According to ML-r2SCAN+rVV10 with HSE06 band edges, cubic CaTe(100) grown on chalcopyrite CuInTe$_{2}$(001) has a valence band discontinuity ΔE$_{v}$ (positive if higher in CaTe) of 0.03 eV.

According to ML-r2SCAN+rVV10 with HSE06 band edges, cubic CdSe(110) grown on cubic CaF$_{2}$(111) has a valence band discontinuity ΔE$_{v}$ (positive if higher in CdSe) of 4.08 eV.

According to ML-r2SCAN+rVV10 with HSE06 band edges, tetragonal Sr$_{2}$TiO$_{4}$(001) grown on trigonal BaMg$_{2}$P$_{2}$(10$\bar{1}$1) has a valence band discontinuity ΔE$_{v}$ (positive if higher in Sr$_{2}$TiO$_{4}$) of -2.36 eV.

According to ML-r2SCAN+rVV10 with HSE06 band edges, B1 LiF(100) grown on hexagonal CaAgP(10$\bar{1}$0) has a valence band discontinuity ΔE$_{v}$ (positive if higher in LiF) of -7.02 eV.

At the ML-r2SCAN+rVV10 with HSE06 band edges level, rhombohedral Al$_{2}$O$_{3}$(0001) grown on orthorhombic PdF$_{4}$(010) shows a valence band discontinuity ΔE$_{v}$ (positive if higher in Al$_{2}$O$_{3}$) of 0.89 eV.

According to ML-r2SCAN+rVV10 with HSE06 band edges, tetragonal GeO$_{2}$(100) grown on tetragonal Ca$_{2}$ZnN$_{2}$(001) has a valence band discontinuity ΔE$_{v}$ (positive if higher in GeO$_{2}$) of -3.50 eV.

At the ML-r2SCAN+rVV10 with HSE06 band edges level, Pnma YCuS2(001) on P63/m Si3N4(0001) shows a valence band discontinuity ΔE$_{v}$ (positive if higher in YCuS$_{2}$) of -0.23 eV.

At the ML-r2SCAN+rVV10 with HSE06 band edges level, orthorhombic PdP$_{2}$O$_{6}$(210) grown on rhombohedral KSmS$_{2}$(0001), fit 3 (remark: 4f levels left out) shows a valence band discontinuity ΔE$_{v}$ (positive if higher in PdP$_{2}$O$_{6}$) of -1.82 eV.